ML-r2SCAN gives MgBe3Zn4Si8P16 [Amm2] an average electron effective mass of 0.43 m_0. ML-r2SCAN+rVV10 with HSE06 band edges predicts that cubic KMgF3(110)/cubic AgCl(110) has a valence band lineup (film measured from the substrate) of -3.64 eV.